Machine-learning estimates, not calculations

wurtzite GaN, La on Ga's site next to interstitial O by ML-HSE06 → energy released by the reaction La_Ga(0) + O_i(0) → La_Ga–O_i(0) 0.48 eV
zinc-blende ZnS, nearest-neighbor pair of a Sn atom occupying a Zn site and Al replacing a Zn atom by ML-predicted HSE06 → pair binding energy for a Fermi level at the valence band's top -0.7 eV